Output of a DFT surrogate (not calculations)

ScHf$_3$Zr$_3$N$_8$ (scandium hafnium zirconium nitride) in #166 was studied in ML-r2SCAN meta-GGA, where its interband ε2 (1.5 eV) equals 0.89.
Within ML-r2SCAN meta-GGA, Ni$_2$P (dinickel phosphide) in #189 is found to have an interband ε2 (1.5 eV) of 20.9.
W$_4$C$_2$NaTe in #187 was studied in ML-r2SCAN meta-GGA, where its interband ε2 (1.5 eV) equals 20.0.
Within ML-r2SCAN meta-GGA, Ba$_3$Ag$_2$Fe$_4$ intermetallic in #12 is found to have an interband ε2 (1.5 eV) of 17.3.
Within ML-r2SCAN meta-GGA, La$_2$MgMn$_3$Si$_4$ (lanthanum magnesium manganese silicide) in #115 is found to have an interband ε2 (1.5 eV) of 20.6.
Ga4In3Bi4 in Immm was studied in ML-r²SCAN+rVV10, where its interband ε2 (1.5 eV) equals 47.9.
Within ML-r2SCAN meta-GGA, NbTaTi intermetallic in #2 is found to have an interband ε2 (1.5 eV) of 25.4.
Ba$_2$AlSi (barium aluminum silicide) in #11 was studied in ML-r2SCAN meta-GGA, where its interband ε2 (1.5 eV) equals 12.9.
Zn$_4$Pt$_5$Sb$_4$ (zinc platinum antimonide) in #160 was studied in ML-r2SCAN meta-GGA, where its interband ε2 (1.5 eV) equals 17.7.
Sc$_2$TaS$_5$ (scandium tantalum sulfide) in #147 was studied in ML-r²SCAN+rVV10, where its interband ε2 (1.5 eV) equals 1.95.
Within ML-r2SCAN meta-GGA, Nb$_7$W intermetallic in #139 is found to have an interband ε2 (1.5 eV) of 15.0.
Within ML-r2SCAN meta-GGA, Ba3Pd3In in Cmcm is found to have an interband ε2 (1.5 eV) of 15.6.